Estimated by a model fitted to DFT

ML-predicted r2SCAN+rVV10 run on ScAl3(110) [Pm-3m] on BaTiF6(01-12) [R-3m] (remark: this method failed a lab check: work of separation) finished: ideal work of separation = 0.94 J m⁻²
ML-predicted r2SCAN+rVV10 run on Au(110) [Fm-3m] on Ag2O3(110) [Fdd2] (remark: this method failed a lab check: work of separation) finished: ideal work of separation = 2.24 J m⁻²